Surrogate-model predictions

Q: What does ML-estimated r2SCAN+rVV10 give for KBr(110) (Fm-3m) grown on AgScO2(01-12) (R-3m)?
A: The ideal work of separation is 0.68 J m-2.

Task: estimate the ML-estimated r2SCAN+rVV10 result for Al-terminated 211 MAX-type V2AlC(0001) covered by AgMg(110) (remark: this method has passed no lab check, and failed one on pairs that react).
Answer: ideal work of separation 2.38 J m-2

Task: estimate the ML-estimated r2SCAN+rVV10 result for NbB(010) (Cmcm) grown on Mo3B2(110) (P4/mbm).
Answer: ideal work of separation 5.57 J m-2

Task: estimate the ML-estimated r2SCAN+rVV10 result for Co(0001) (P6_3/mmc) grown on GaSb(111)B (F-43m) (remark: this method failed a lab check: work of separation).
Answer: ideal work of separation 2.4 J m-2

Task: estimate the ML-estimated r2SCAN+rVV10 result for Ba3In2O6(001) (I4/mmm) grown on TaBO4(110) (I4_1/amd).
Answer: ideal work of separation 0.9 J m-2

Q: What does ML-estimated r2SCAN+rVV10 give for CaAgAs(10-10) (P-62m) grown on AlTaO4(001) (Pbcn)?
A: The ideal work of separation is 0.98 J m-2.

Task: estimate the ML-estimated r2SCAN+rVV10 result for Fe3Al2Si4(010) (Cmcm) grown on Cu(100) (Fm-3m).
Answer: ideal work of separation 3.16 J m-2

Q: What does ML-estimated r2SCAN+rVV10 give for Ti2AlN(0001) (P6_3/mmc) grown on CaP(10-10) (P-62m) (remark: this method failed a lab check: work of separation)?
A: The ideal work of separation is 2.94 J m-2.

Task: estimate the ML-estimated r2SCAN+rVV10 result for Mo(100) (Im-3m) grown on AlGaAs2(001) (P-4m2) [zincblende (100)] (remark: this method failed a lab check: work of separation).
Answer: ideal work of separation 2.78 J m-2

Q: What does ML-estimated r2SCAN+rVV10 give for SrZn2P2(0001) (P-3m1) grown on CrGeTe3(0001) (R-3)?
A: The ideal work of separation is 0.56 J m-2.

Q: What does ML-estimated r2SCAN+rVV10 give for P63/mmc PtSb(10-10) on I4/mmm MoSi2(001)?
A: The ideal work of separation is 1.98 J m-2.

Q: What does ML-estimated r2SCAN+rVV10 give for B6O(01-12) (R-3m) grown on BeSe(100) (F-43m)?
A: The ideal work of separation is 2.89 J m-2.